A fitted model's guesses for possibly hypothetical materials.

Compound  Symmetry  Case  Method  Remark  Result
AlN(10-10)/LuNbO4(110) interface  -  -  ML-r²SCAN+rVV10  -  minimum atom–atom distance between film and substrate 1.80 Å
rhombohedral CaF6Te  R-3m, No. 166  -  ML-r2SCAN meta-GGA  -  r2SCAN gap without SOC 4.28 eV
tetragonal LaMg6Sn2  P4/mmm, No. 123  -  ML-r2SCAN meta-GGA  -  density of states at the Fermi energy including spin-orbit interaction 0.346 per eV per atom
orthorhombic Bi6Ca5In2  Pbam, No. 55  -  ML-r²SCAN+rVV10  -  K/μ 1.81
monoclinic GaIr2Mg6Sr2Zr5  Cm, No. 8  -  ML-r2SCAN meta-GGA  -  volume-normalized absorption cross section of a small nanosphere in water (400–700 nm) 18.3 μm²/μm³
orthorhombic AlGa3  Pmmn, No. 59  -  ML-r2SCAN meta-GGA  -  stiffness coefficient c12 56 GPa
tetragonal Co3Hf2Nb  P4/mmm, No. 123  -  ML-r2SCAN meta-GGA  -  elastic modulus 208 GPa
orthorhombic Bi3I2O4Tl  Amm2, No. 38  -  ML-r²SCAN+rVV10 shifted to the HSE06 gap  -  optical birefringence at 589 nm 0.198
orthorhombic AsLiMn2  Cmm2, No. 35  -  ML-r2SCAN meta-GGA  -  magnitude of the spin polarization at the Fermi level 0.4 %
rhombohedral Be4LaMgMn3O17Sr4  R-3, No. 148  -  ML-r2SCAN meta-GGA  -  transverse wave speed cT 4.14 km s⁻¹
tetragonal Au2InSr2  P4/mbm, No. 127  -  ML-r2SCAN meta-GGA  -  solar absorptance of an opaque sample 36.6 %
tetragonal Ag2AlGaS4  I-4, No. 82  Cr at the Ga position (Cr_Ga), in the growth that favours it most  ML-r²SCAN with HSE06 band edges  further charges may be stable  formation energy (charge +1, Fermi level at VBM) 0.38 eV
PtSi2P3  Imm2  -  ML-r2SCAN meta-GGA  -  stiffness coefficient c33 200 GPa
monoclinic As2Sc9SeTe6Tm6  C2, No. 5  -  ML-r2SCAN meta-GGA  -  imaginary part of the interband dielectric function at 0.75 eV 29.7
orthorhombic F6Ge  Pnma, No. 62  -  ML-r²SCAN+rVV10  -  cohesive energy per atom 3.47 eV atom⁻¹
orthorhombic AuRh2Sb2Sr  Pmm2, No. 25  -  ML-r²SCAN+rVV10  -  intensity reflection coefficient at 550 nm 45.8 %